Compound & Functional & Remark & VBO (β-In$_{0.25}$Ga$_{1.75}$O$_{3}$ relative to β-Al$_{0.25}$In$_{0.5}$Ga$_{1.25}$O$_{3}$) [eV] \\
\hline
junction between β-In$_{0.25}$Ga$_{1.75}$O$_{3}$ and β-Al$_{0.25}$In$_{0.5}$Ga$_{1.25}$O$_{3}$, (001) orientation, at the in-plane lattice constant of β-Sc$_{0.5}$Ga$_{1.5}$O$_{3}$ & an ML model of a dielectric-dependent hybrid+SOC & this method failed a lab check & -0.2 \\